ML-r2SCAN+rVV10 predicts that ReSbSiO8 [C2221] (at 300 K) has a lattice thermal conductivity without isotope scattering of 3.0 W m-1 K-1. ML-r²SCAN predicts that melt-quenched amorphous Si0.73H0.17C0.1 (2.322 g/cm3) (remark: a learned potential made the glass) has a static dielectric constant ε0 of 16. ML-r2SCAN+U and HSE06 gives Al3Cr4Mg8O32Tm9 [#166] a low-frequency dielectric constant of 14. an ML model of a learned potential predicts that melt-quenched amorphous germanium yttrium oxynitride (Ge0.52Y0.48O0.936N0.55) has a density (d) of 4.7 g/cm³. ML-r²SCAN predicts that a dilute P solute in Ta [Im-3m] has a solution energy referenced to the solute's elemental chemical potential of -0.7 eV. ML-r²SCAN predicts that an amorphous SiO2–HfO2 dielectric stack whose Sn–Li–O interlayer contains 3.6×10¹⁴ cations per square centimetre (50% Sn and 50% Li) (remark: a learned potential made the glass; this method failed a lab check; the HfO2 is largely crystalline) has a threshold-voltage change (ΔVTH) of -0.48 V. ML-r²SCAN gives melt-quenched amorphous Y0.43Mg0.3Si0.16Ti0.11Ox (remark: a learned potential made the glass) a per-atom formation energy of -3.3 eV atom⁻¹. ML-r2SCAN, quasi-harmonic to first order predicts that Th3Pd4 [Cmcm] has an αV/3 at room temperature (r2SCAN) of 11 ppm/°C.